# Predictions of a model fitted to DFT for possibly hypothetical materials

ML-r²SCAN+rVV10 run on amorphous B43Mo20Ni20Y17 oxide (remark: a learned potential made the glass) finished: energy of formation ΔEf = -2.6 eV/atom
ML-HSE06 run on orthorhombic LiNd4AgO8 [Cmmm] (remark: 4f levels left out) finished: predicted band gap Eg = 2.2 eV
ML-RPBE run on Ti4RhIr [P4/mmm], (110) surface finished: E_ads(H) from RPBE = -0.9 eV
ML-r2SCAN run on Li6MgCl8 [P-42m] finished: E_form = -2.1 eV/atom